At the ML-r2SCAN+rVV10 with HSE06 band edges level, a K2SO4(100)/Cu2ZnSnS4(100) stack shows a barrier height for electrons going from Cu2ZnSnS4 to K2SO4 of 5.39 eV. According to ML-r²SCAN, trigonal Cu1 Ge1 Mo1 O6 (P-31c, No. 163) has an estimated derivative of the smallest direct gap with respect to ln V of 2.61 eV. According to ML-r2SCAN+rVV10 shifted to the HSE06 gap, monoclinic Br2 Cu12 H8 N2 O2 (P21/c, No. 14) has a direct absorption edge (α = 10 μm⁻¹) of 2.71 eV. At the ML-r²SCAN level, orthorhombic Os8 Sr3 Ti4 Zn3 (Pmmm, No. 47) shows an imaginary dielectric function ε2 (interband only) at 3 eV of 18.2. According to ML-r2SCAN+rVV10, amorphous Hf41N52Si7 at 2.378 g/cm³ (remark: a learned potential made the glass; the potential biases the coordination) has a mean coordination number (MCN) of 5.1. According to ML-r²SCAN, orthorhombic Co1 O2 V1 (Pmmm, No. 47) has a largest site-resolved magnetic moment of 2.25 Bohr magnetons. According to ML-r²SCAN, monoclinic Ag3 Fe4 Mg4 Pd5 (Cc, No. 9) has a luminous transmittance of a 10 nm thick film of 29.9 %. At the ML-r²SCAN level, monoclinic Au1 Rh3 Zn4 (C2/m, No. 12) shows a Debye sound velocity vD of 2.69 km s⁻¹. At the ML-r²SCAN level, Y3Pb2Au3As (Amm2) shows an imaginary dielectric function ε2 (interband only) at 2 eV of 21.7. According to ML-r²SCAN, tetragonal Pt2 W1 Zn1 (P4/mmm, No. 123) has a reflectance at 650 nm of 59.5 %. According to ML-r²SCAN, CaTiWO6 (P-31c) has an electron effective mass in the ab plane of 3.5 m₀. At the ML-r²SCAN level, Zr3Ir2Ta3 (P-62m) shows an energy width ΔE of the hyperbolic window of 0.000 eV. At the ML-r²SCAN level, tetragonal Rh1 Sc1 Zn2 (P4/mmm, No. 123) shows a position of the reflectivity dip of 543 nm. According to ML-r²SCAN, triclinic Al2 Ca1 O12 Te4 (P-1, No. 2) has an energy of the next conduction band above the lowest one of 0.12 eV. At the ML-r²SCAN level, orthorhombic ordered Al0.8Ga0.2Sn (Cmmm, No. 65) shows an imaginary dielectric function ε2 (interband only) at 1.5 eV of 36.9. According to ML-r²SCAN, a (013)-oriented orthorhombic O3 Rh1 Y1 surface (Pnma, No. 62) (from the bulk band edges) has an E_vac − E_CBM of 3.88 eV.